# ML estimates for possibly hypothetical materials

[ML-r2SCAN] Ba2ZnAl (R3m), neutral Ba vacancy, Ba-rich: E_form = 1.6 eV
[ML-r²SCAN+rVV10 with HSE06 band edges] K₂PtCl₆(111) on top of BeTe(110): Ev(film) - Ev(substrate) = -2.2 eV